# Estimates from a network trained on simulations for materials that may not exist

Within ML-r2SCAN, W2NdCsO8 in C2/c (at 300 K) is found to have a lattice thermal diffusivity of 1.21 mm²/s.
GaScS3 in Pnma (at 300 K) was studied in ML-r2SCAN, where its lattice thermal diffusivity equals 5.4 mm²/s.
Ba2CsF5 in P3112 (at 300 K) was studied in ML-r2SCAN+rVV10, where its lattice thermal diffusivity equals 0.74 mm²/s.
Within ML-r2SCAN, CuSr2O2F2 in I4/mmm (at 300 K) is found to have a lattice thermal diffusivity of 2.65 mm²/s.